A fitted model's guesses for materials that may not exist (not calculations):

Compound  Space group  Theory  Estimated E_gap [eV]
MnW2O7  No. 15  ML-r²SCAN  1.5